ML-r²SCAN+rVV10 predicts that MnP2NbS8 (space group Pmm2) has a formation energy with spin-orbit coupling of -0.61 eV/atom.